These calculated values have been blurred a little, so none is exact.

For the valence band offset of SiO₂ with respect to KCl for a film of SiO₂(001) (I-42d) on cubic KCl(100), the approximate r²SCAN+rVV10 with HSE06 band edges value is -0.98 eV.
We report the approximate DFT-HSE06 E_b for neutral pair from neutral constituents (> 0 is attractive) for Si on C's site next to interstitial C in C (Fd-3m) as about 1.8 eV.
Approximate DFT-r2SCAN puts the monovacancy formation energy for diffusion of Ti-site W via Ti vacancies in hcp Ti at about 2.38 eV.
In the approximate DFT-HSE06 description of Cr interstitial migration in ordered crystalline GaInO₄Zn (q=+3, unpaired electrons: 3) (remark: r2SCAN's barrier changed by +0.41 eV from the smaller supercell to the larger, so it may not be converged in the cell's size), the [0 1 0] migration barrier is 1.0 eV.
What does approximate DFT-r2SCAN give for the E_b for N_{O}⁻ + V_{O}⁰ -> (N_{O}–V_{O})⁻ (> 0 is attractive) of a pair made of a substitutional N impurity at the O site and an O-site vacancy in ferroelectric orthorhombic HfO₂ (remark: a level of N_O–v_O may be missing)? -0.07 eV.
Within approximate HSE06 + spin-orbit coupling, the E_seg relative to the bulk for Ga for Si in plane 2 (site 1, with 1 Ge and 3 Si as neighbours) at a contact of amorphous Ti0.33(Si,Ge)0.67 on Si0.5Ge0.5, sample 4 comes to about -0.9 eV.
Using approximate DFT-HSE06, we find that the metastable trap level E_t − E_v (2+/+) for a pair made of a substitutional Sr impurity at the Zr site and an O-site vacancy in monoclinic O₂Zr (P2₁/c, No. 14) (remark: the host may rearrange around Sr_Zr–v_O(+2)) is about 1.0 eV.
Using approximate DFT-r2SCAN, we find that the interface segregation energy with respect to a bulk-like site in Si₀.₅Ge₀.₅ for In in place of Ge or Si at the interface of Si0.5Ge0.5 on Si(110) (0.6×10¹⁴ per cm²) (remark: the alloy is an ordered stand-in) is about 0.06 eV.
As for a pair made of a Ga substitutional and the Fe interstitial in Si, the E_b for neutral pair from neutral constituents (> 0 is attractive) with approximate DFT-HSE06 comes out at about 1.51 eV.
Question: For the AlSb/InAs₁₋ₓSbₓ (x = 0.125) heterojunction grown on InAs(110), what is the conduction band offset of InAs₀.₈₇₅Sb₀.₁₂₅ with respect to AlSb in approximate HSE06 + spin-orbit coupling? Answer: -1.3 eV.
Next is the AlₓGa₁₋ₓSb (x = 0.3125)/AlₓGa₁₋ₓSb (x = 0.1875) heterojunction grown on GaSb(110), where approximate HSE06 + spin-orbit coupling puts the conduction band offset of Al₀.₁₈₇₅Ga₀.₈₁₂₅Sb with respect to Al₀.₃₁₂₅Ga₀.₆₈₇₅Sb at -0.07 eV.
For In0.3125Ga0.6875As/Al0.375Ga0.625As0.9375P0.0625 on GaAs(001), we find the approximate HSE06 + spin-orbit coupling conduction band offset of Al₀.₃₇₅Ga₀.₆₂₅As₀.₉₃₇₅P₀.₀₆₂₅ with respect to In₀.₃₁₂₅Ga₀.₆₈₇₅As to be 0.57 eV.
